a-Bi0.58Mg0.42Ox was studied in ML-r²SCAN+rVV10 (remark: a learned potential made the glass), where its mass density equals 6.95 g/cm³.